Surrogate-model predictions

With ML-predicted r2SCAN+rVV10, we obtain for a TiO(201)/PtCoO<sub>2</sub>(01-12) stack a work of separation of 3 J/m².

With ML-predicted r2SCAN+rVV10, we obtain for a La<sub>2</sub>BiO<sub>2</sub>(101)/ZnO(11-20) stack (remark: this method failed a lab check: work of separation) a work of separation of 1.32 J/m².

Calculations on Al(001) on a TiB(210) (FeB type) substrate with ML-predicted r2SCAN+rVV10 (remark: this method has passed no lab check, and failed one on pairs that react) yield a work of separation of 3.26 J/m².

With ML-predicted r2SCAN+rVV10, we obtain for an YZn(100)/ZnGeAs<sub>2</sub>(100) stack (remark: this method failed a lab check: work of separation) a work of separation of 2.6 J/m².

Calculations on a TaAs<sub>2</sub>(10-1)/PdSi(101) stack with ML-predicted r2SCAN+rVV10 yield a work of separation of 1.65 J/m².

Calculations on a Hf<sub>5</sub>Si<sub>3</sub>(10-11)/ScPt<sub>3</sub>(110) stack with ML-predicted r2SCAN+rVV10 yield a work of separation of 5 J/m².

With ML-predicted r2SCAN+rVV10, we obtain for a HfIr<sub>3</sub>(100)/Lu(10-10) stack a work of separation of 5.76 J/m².

Calculations on a ScAl<sub>3</sub>(100)/LaSe(100) stack with ML-predicted r2SCAN+rVV10 yield a work of separation of 1.3 J/m².

With ML-predicted r2SCAN+rVV10, we obtain for a Pd<sub>2</sub>Si(10-10)/Cs<sub>2</sub>GeF<sub>6</sub>(111) stack (remark: this method failed a lab check: work of separation) a work of separation of 0.29 J/m².

Calculations on an Ir(100)/MgAl<sub>2</sub>Se<sub>4</sub>(0001) stack with ML-predicted r2SCAN+rVV10 (remark: this method failed a lab check: work of separation) yield a work of separation of 1.13 J/m².

Calculations on TiN(001) on a Ni<sub>2</sub>Si(100) (Co2Si type) substrate with ML-predicted r2SCAN+rVV10 (remark: this method has passed no lab check, and failed one on pairs that react) yield a work of separation of 2.08 J/m².

With ML-predicted r2SCAN+rVV10, we obtain for a Zr<sub>5</sub>Si<sub>3</sub>(10-10)/Zn(0001) stack a work of separation of 2.95 J/m².

Calculations on a MoC(11-20)/Ta<sub>3</sub>S<sub>2</sub>(010) stack with ML-predicted r2SCAN+rVV10 yield a work of separation of 1.43 J/m².

Calculations on V(110) on PdCoO2(01−12) (delafossite structure) with ML-predicted r2SCAN+rVV10 (remark: this method has passed no lab check, and failed one on pairs that react) yield a work of separation of 4.25 J/m².

Calculations on Pm-3n Nb3Ge(110) on P-6m2 MoP(10-11) with ML-predicted r2SCAN+rVV10 yield a work of separation of 4.19 J/m².

Calculations on a ZnGeAs<sub>2</sub>(110)/Ba<sub>2</sub>ZnAs<sub>2</sub>(010) stack with ML-predicted r2SCAN+rVV10 yield a work of separation of 0.67 J/m².

With ML-predicted r2SCAN+rVV10, we obtain for an Y<sub>4</sub>C<sub>5</sub>(100)/LaRu<sub>2</sub>(100) stack a work of separation of 2.31 J/m².

With ML-predicted r2SCAN+rVV10, we obtain for a TiGa<sub>3</sub>(001)/CaGeN<sub>2</sub>(001) stack (remark: this method failed a lab check: work of separation) a work of separation of 2.64 J/m².

Calculations on Pm-3m TaIr3(110) on P-6m2 ZrTe(10-10) with ML-predicted r2SCAN+rVV10 yield a work of separation of 2.6 J/m².

With ML-predicted r2SCAN+rVV10, we obtain for Li(110) on Mo2C(101) (ζ-Fe2N structure) (remark: this method has passed no lab check, and failed one on pairs that react) a work of separation of 2.46 J/m².

Calculations on NiAl(110) on a TiO<sub>2</sub>(110) (brookite structure) substrate with ML-predicted r2SCAN+rVV10 (remark: this method failed a lab check: a work of adhesion's change between two substrates) yield a work of separation of 0.84 J/m².

Calculations on P63/mmc Re(10-11) on Fm-3m YN(100) with ML-predicted r2SCAN+rVV10 (remark: this method failed a lab check: work of separation) yield a work of separation of 2.41 J/m².

Calculations on P63/mmc Sr(0001) on Cmcm CaPtO3(010) with ML-predicted r2SCAN+rVV10 (remark: this method failed a lab check: work of separation) yield a work of separation of 4.76 J/m².

With ML-predicted r2SCAN+rVV10, we obtain for Ga(010) on a KBr(110) (rock salt type) substrate (remark: this method failed a lab check: a work of adhesion's change between two substrates) a work of separation of 0.4 J/m².